Q: What does ML-r2SCAN give for the (101) surface of monoclinic Ag6(PN4)2·H2N (space group C2/c) (from the bulk band edges)?
A: The ionization energy is 5.20 eV.

Q: What does ML-r2SCAN give for the (12-2) surface of triclinic RbAg(SO4)2 (space group P-1) (from the bulk band edges)?
A: The ionization energy is 7.87 eV.